ML-r2SCAN meta-GGA gives TiSn on amorphous Al2O3 (remark: a learned potential made the glass; this method failed a lab check) an effective work function of 4.08 eV.